Estimates from a network trained on simulations for possibly hypothetical materials (not calculations):

monolayer h-BN on Ti2CCl2 was studied in ML-r2SCAN+rVV10 with HSE06 band edges (remark: this method failed a lab check), where its electron Schottky barrier equals 3.68 eV.
Within ML-r2SCAN+rVV10 with HSE06 band edges, 1L ZrS₃/CuZn(110) (remark: this method failed a lab check) is found to have an electron Schottky barrier of 0.09 eV.